Properties predicted by machine learning for possibly hypothetical materials:

ML-r2SCAN meta-GGA gives CuRh2Sb4 (space group R-3m, #166) a small-sphere absorption in water over the 400–700 nm range of 16 μm²/μm³.

ML-r2SCAN meta-GGA predicts that AlMnRuTa (space group F-43m, #216) has a small-sphere absorption in water over the 400–700 nm range of 8.0 μm²/μm³.